Learned estimates of DFT results for possibly hypothetical materials:

1. cubic intermetallic LaAu3 (#221): ML-r2SCAN resistivity at 300 K 22.4 μΩ cm
2. trigonal intermetallic WCu3 (#156): ML-PBEsol resistivity at 300 K 8.7 μΩ cm